Approximate values from a learned model (not first-principles results):

[ML-HSE06 + spin-orbit coupling] Cd₀.₈₁₂₅Mg₀.₁₈₇₅S₀.₁₂₅Te₀.₈₇₅/InGaSb (68.75% In) heterojunction, (001) orientation, at the in-plane lattice constant of Zn₀.₀₆₂₅Mg₀.₉₃₇₅Te (remark: this method failed a lab check): conduction band offset of In₀.₆₈₇₅Ga₀.₃₁₂₅Sb with respect to Cd₀.₈₁₂₅Mg₀.₁₈₇₅S₀.₁₂₅Te₀.₈₇₅ = -0.44 eV
[ML-HSE06] Cu₂₃Ge₈XeO₄₀ [P4, #75]: predicted VBM–CBM gap = 2.46 eV
[ML-r2SCAN] TaSrO₂N [Pmc2₁, #26]: heat of formation = -2.68 eV per atom
[ML-r2SCAN] WTmO₄Cl [P1̄, #2], at 300 K: isotopically pure lattice thermal conductivity = 2.26 W m-1 K-1
[ML-r2SCAN+rVV10] (102)-oriented SnFeCu₂S₄ surface [P4̄2m, #111]: surface energy per unit area = 0.64 J m-2
[ML-r2SCAN+rVV10] melt-quenched amorphous Si₀.₄₈La₀.₃₉Y₀.₁₃O₁.₇₄ (remark: a learned potential made the glass): density = 4.56 g cm⁻³
[ML-r2SCAN+rVV10] melt-quenched amorphous Zr₀.₅₉La₀.₂₃Bi₀.₁₃Si₀.₀₅O₁.₈₂ (remark: a learned potential made the glass): ΔE_f = -3.39 eV per atom
[ML-r2SCAN+rVV10] single-layer WSSe (Se side down) in contact with Co(101̄0): work of separation without relaxation = 0.93 J m-2
[ML-r2SCAN+rVV10 with HSE06 band edges] Pm-3m CsPbBr3(100) on I-42d CuAlTe2(001), fit 3: valence band offset of CsPbBr₃ with respect to CuAlTe₂ = 0.76 eV
[ML-r2SCAN] Ag₃MgPSO₃ [P1, #1]: hole effective mass = 0.62 m0
[ML-r2SCAN with HSE06 band edges] ScCo₂/4H-SiC(0001) Schottky contact (remark: this method failed a lab check): electron Schottky barrier = 1.35 eV
[ML-r2SCAN+rVV10] orthorhombic BaI₂(101) on top of cubic HfMo₂(110) (remark: this method failed a lab check): interfacial work of separation = 1.31 J m-2
[ML-r2SCAN] amorphous Si43Nb33Ta20Ba4 oxide (remark: a learned potential made the glass): low-frequency dielectric constant = 10.7
[ML-r2SCAN+rVV10] cubic BaZrO₃(100) on top of tetragonal BaTiO₃(100) (remark: this method failed a lab check): interfacial work of separation = 2.91 J m-2
[ML-r2SCAN+rVV10] single-layer HfSe₂ in contact with VN(100): work of separation without relaxation = 0.64 J m-2
[ML-r2SCAN+rVV10] amorphous Y51Ba49 oxide (remark: a learned potential made the glass): elastic modulus (E) = 58 GPa
[ML-r2SCAN+rVV10] Te₂AsH₄N₃OF₁₆ [P1, #1]: CBM effective mass = 5.4 m0
[ML-r2SCAN+rVV10] (100)-oriented Sn₂Cs₂O₃ surface [I2₁3, #199]: valence band maximum below the vacuum level = 2.94 eV
[ML-r2SCAN+rVV10] Mn₂Se bilayer (remark: this method failed a lab check): work of adhesion = 0.421 J m-2
[ML-r2SCAN] BiYNa₃IO₄ [P3̄m1, #164]: shear modulus of elasticity = 31.8 GPa
[ML-r2SCAN+rVV10] hexagonal Ti(0001) on top of tetragonal Ba₂Nb₅O₉(001) (remark: this method failed a lab check): interfacial work of separation = 2.79 J m-2
[ML-r2SCAN+rVV10 with HSE06 band edges] single-layer WSi₂N₄ in contact with Fe(110) (remark: this method failed a lab check): electron Schottky barrier = 0.93 eV
[ML-r2SCAN+rVV10] Cd₂MgPI₃ [Pm, #6]: heat of formation = -0.68 eV per atom
[ML-r2SCAN] amorphous Fe52Ni33P11C4 (remark: a learned potential made the glass; the modulus is about 15% above a fully relaxed glass's): elastic modulus (E) = 136 GPa